# Properties predicted by machine learning for real and hypothetical materials

ML-r2SCAN+rVV10 run on hexagonal BN(0001)/orthorhombic Rb2PtS2(011) (remark: this method failed a lab check) finished: work of separation W_sep = 0.32 J/m²
ML-r2SCAN+rVV10 run on P213 FeSi(100) on Pnma Pd3B(110), fit 3 (remark: this method failed a lab check) finished: work of separation W_sep = 3.57 J/m²